ML-r²SCAN gives the (123) surface of Cr3Al2B4 (space group Immm) a work function of 4.72 eV.